Predictions of a model fitted to DFT for known or invented materials.

Calculations on CuSO3 [No. 12] with ML-hybrid DFT (HSE06) yield an optical dielectric constant of 3.42.
Calculations on MgSn2F6 [No. 14] with ML-hybrid DFT (HSE06) yield an optical dielectric constant of 2.51.
With ML-r²SCANh, we obtain for SrZr6O13 [P-1] an optical dielectric constant of 4.20.
With ML-hybrid DFT (HSE06), we obtain for Al2B3O10 [No. 2] an optical dielectric constant of 2.61.
Calculations on K3Th2Mg2PaS11 [No. 2] with ML-DFT (r2SCAN) yield an electronic part of the relative permittivity at the r²SCAN level of 4.82.
Calculations on Ba2CePaS6 [No. 14] with ML-DFT (r2SCAN) yield an electronic part of the relative permittivity at the r²SCAN level of 5.74.
Calculations on CsKAl2Cl8 [No. 148] with ML-hybrid DFT (HSE06) yield an optical dielectric constant of 2.40.
With ML-hybrid DFT (HSE06), we obtain for ZnSnF6 [R-3] an optical dielectric constant of 2.18.
With ML-PBEsol+U, we obtain for Sr2CuTaO6 [C2/m] an optical dielectric constant of 9.2.
Calculations on RbLi2ErF4Cl2 [No. 5] with ML-HSE06, on the structure from r²SCAN+rVV10 yield an electronic contribution to the relative permittivity at the HSE06 level of 2.22.
Calculations on Cs2MgMn(CN)6 [Fm-3m] with ML-hybrid DFT (HSE06) yield an optical dielectric constant of 2.76.
Calculations on zircon GdVO4 with ML-DFT (r2SCAN) yield an electronic part of the relative permittivity at the r²SCAN level of 4.06.
Calculations on KMnAsO4 [No. 62] with ML-hybrid DFT (HSE06) yield an optical dielectric constant of 2.83.
Calculations on Y9PaMn3Ag12IrS28 [No. 3] with ML-hybrid DFT (HSE06) yield an optical dielectric constant of 7.70.
With ML-hybrid DFT (HSE06), we obtain for CdNi3OF6 [P2/c] an optical dielectric constant of 2.72.
With ML-DFT (r2SCAN), we obtain for Ca8AuAs5 [No. 82] an electronic part of the relative permittivity at the r²SCAN level of 9.9.